Machine-learning estimates, not calculations

{"formula": "Mo₂C(101)/TiSe₂(0001)", "xc": "ML-estimated r2SCAN+rVV10", "work of separation [J/m²]": 2.02}
{"formula": "V₂O₅(001)/Li₂Se(111)", "xc": "ML-estimated r2SCAN+rVV10", "work of separation [J/m²]": 0.57}
{"formula": "Sr₃V₂O₈(0001)/RbF(100)", "xc": "ML-estimated r2SCAN+rVV10", "work of separation [J/m²]": 0.59}
{"formula": "Al(001)/Mo₂N(001) stack", "xc": "ML-estimated r2SCAN+rVV10", "remark": "this method has passed no lab check, and failed one on pairs that react", "work of separation [J/m²]": 2.91}
{"formula": "Rh(001)/Ti-terminated TiB₂(0001) stack", "xc": "ML-estimated r2SCAN+rVV10", "remark": "this method has passed no lab check, and failed one on pairs that react", "work of separation [J/m²]": 6.87}
{"formula": "MoN(101̄0)/ZnAl₂Se₄(100)", "xc": "ML-estimated r2SCAN+rVV10", "remark": "this method failed a lab check: work of separation", "work of separation [J/m²]": 1.05}
{"formula": "Ga(010) on Ni2B(112) (CuAl2 structure)", "xc": "ML-estimated r2SCAN+rVV10", "remark": "this method has passed no lab check, and failed one on pairs that react", "work of separation [J/m²]": 3.22}
{"formula": "Ni₂Si(100)/Zn₃Mo₂O₉(001)", "xc": "ML-estimated r2SCAN+rVV10", "remark": "this method failed a lab check: work of separation", "work of separation [J/m²]": 1.54}
{"formula": "Pd₂B(110)/RbTbS₂(0001)", "xc": "ML-estimated r2SCAN+rVV10", "remark": "this method failed a lab check: work of separation", "work of separation [J/m²]": 0.44}
{"formula": "PtGe₂(101)/PbTe(100)", "xc": "ML-estimated r2SCAN+rVV10", "remark": "this method failed a lab check: work of separation", "work of separation [J/m²]": 1.2}
{"formula": "Hf(0001)/Si(111)", "xc": "ML-estimated r2SCAN+rVV10", "remark": "this method failed a lab check: work of separation", "work of separation [J/m²]": 3.55}
{"formula": "R-3m RbSmSe2(0001) on P63/mmc BN(0001)", "xc": "ML-estimated r2SCAN+rVV10", "work of separation [J/m²]": 0.2}
{"formula": "ErMg(110)/NbC(100)", "xc": "ML-estimated r2SCAN+rVV10", "work of separation [J/m²]": 2.69}
{"formula": "P63/mmc Co(10-10) on Pm-3m ScPd3(100)", "xc": "ML-estimated r2SCAN+rVV10", "work of separation [J/m²]": 3.63}
{"formula": "V(110)/La₂O₂Te(102)", "xc": "ML-estimated r2SCAN+rVV10", "remark": "this method failed a lab check: work of separation", "work of separation [J/m²]": 1.55}
{"formula": "Mo₃Ge(100)/BaZrO₃(100)", "xc": "ML-estimated r2SCAN+rVV10", "remark": "this method failed a lab check: work of separation", "work of separation [J/m²]": 1.74}
{"formula": "Co₂FeSi(110)/TiO₂(112) (I4₁/amd)", "xc": "ML-estimated r2SCAN+rVV10", "remark": "this method failed a lab check: work of separation", "work of separation [J/m²]": 1.03}
{"formula": "I4/mcm Hf2Si(101) on P-6m2 WC(11-20)", "xc": "ML-estimated r2SCAN+rVV10", "work of separation [J/m²]": 4.95}
{"formula": "Ag(111)/Zr₅Al₃C(101̄0)", "xc": "ML-estimated r2SCAN+rVV10", "work of separation [J/m²]": 2.5}
{"formula": "ZrS₂(0001)/Sb₂Te₂Se(0001)", "xc": "ML-estimated r2SCAN+rVV10", "work of separation [J/m²]": 0.27}
{"formula": "BaTi₂O₅(001)/Bi₂O₂Se(103)", "xc": "ML-estimated r2SCAN+rVV10", "work of separation [J/m²]": 0.52}
{"formula": "BaZnO₂(101̄2)/monoclinic Ga₂O₃(100)", "xc": "ML-estimated r2SCAN+rVV10", "work of separation [J/m²]": 1.13}
{"formula": "Pbcn Mo2C(101) on P63/mmc Pm(0001)", "xc": "ML-estimated r2SCAN+rVV10", "work of separation [J/m²]": 3.5}
{"formula": "Ni(111)/YB₆(111) stack", "xc": "ML-estimated r2SCAN+rVV10", "remark": "this method has passed no lab check, and failed one on pairs that react", "work of separation [J/m²]": 3.14}
{"formula": "I4/mcm Nb5Ge3(110) on F-43m CdSe(110)", "xc": "ML-estimated r2SCAN+rVV10", "remark": "this method failed a lab check: work of separation", "work of separation [J/m²]": 1.99}
{"formula": "W(110)/Ca-terminated CaTiO₃(010) stack", "xc": "ML-estimated r2SCAN+rVV10", "remark": "this method failed a lab check: a work of adhesion's change between two substrates", "work of separation [J/m²]": 1.47}
{"formula": "P63/mmc MnTe(0001) on P63mc CdS(11-20)", "xc": "ML-estimated r2SCAN+rVV10", "work of separation [J/m²]": 0.44}
{"formula": "Fd-3m MgCu2(110) on Cmcm TaB(010)", "xc": "ML-estimated r2SCAN+rVV10", "work of separation [J/m²]": 4.33}
{"formula": "Im-3m Cr(111) on Fm-3m TiN(100)", "xc": "ML-estimated r2SCAN+rVV10", "work of separation [J/m²]": 2.71}
{"formula": "TiRu(100)/CsN₃(110)", "xc": "ML-estimated r2SCAN+rVV10", "remark": "this method failed a lab check: work of separation", "work of separation [J/m²]": 0.58}
{"formula": "Cmcm ScSi(001) on P63/mmc Re(0001)", "xc": "ML-estimated r2SCAN+rVV10", "work of separation [J/m²]": 3.55}
{"formula": "MnGa(001)/Tl(101̄0)", "xc": "ML-estimated r2SCAN+rVV10", "work of separation [J/m²]": 1.87}